{"compound": "monolayer ZrS3 on TiSe2", "method": "ML-r²SCAN+rVV10", "unrelaxed interfacial cleavage energy [J m⁻²]": 0.28}
{"compound": "67.5BaO–32.5B2O3 glass (mol%)", "method": "ML-r²SCAN+rVV10", "remark": "a learned potential made the glass", "tensile modulus [GPa]": 41.7}
{"compound": "Ba2Cu3Ag", "space_group": "Imm2", "method": "ML-r2SCAN meta-GGA", "shear modulus μ [GPa]": 15.9}
{"compound": "CuIn2S4", "space_group": "Fd-3m", "system": "(211) face", "method": "ML-r2SCAN meta-GGA", "electron work function [eV]": 5.84}